Predictions of a model fitted to DFT for real and hypothetical materials (not first-principles results)

When Ca₃Pd₃Al [Cmcm] is calculated with ML-r²SCAN, the formation energy per atom is -0.7 eV per atom.
We ran ML-r²SCAN on Ca8Ir2Ni [Cm] and found that its intraband plasma frequency is 2.2 eV.
We ran ML-r2SCAN+rVV10 with HSE06 band edges on a monoclinic MoO₂(100)/rhombohedral InS(0001) stack (remark: this method failed a lab check) and found that its electron Schottky barrier is -0.1 eV.
We ran ML-r2SCAN with HSE06 band edges on F substituting for S in stannous sulfide (SnS) [P4₂/m] (in the growth limit that most favours this defect) (remark: further charges may be stable) and found that its midgap formation energy is 0.8 eV.